Surrogate-model predictions

| formula | symmetry | case | theory | result |
|---|---|---|---|---|
| HfO₂ | Pca2₁ | H interstitial defect paired with Hf-site W | ML-predicted DFT-HSE06 | binding energy (positive if they attract) (W_Hf(+2) + H_i(+1) → W_Hf–H_i(+3)) -0.07 eV |
| corundum (Al₂O₃) | - | Co interstitial defect paired with Al-site Be | ML-DFT-HSE06 | binding energy (positive if they attract) (Be_Al(0) + Co_i(+3) → Be_Al–Co_i(+3)) 1.2 eV |
| 4H-SiC | - | Si-site vanadium paired with Si-site Se | ML-predicted DFT-HSE06 | binding energy (positive if they attract) (Fermi level at the valence band's top) -0.76 eV |